{"compound": "Cr6 Ge4 Sn2 V1", "space_group": "P6/mmm", "method": "ML-DFT (r2SCAN)", "E_coh with spin-orbit coupling [eV per atom]": 3.63}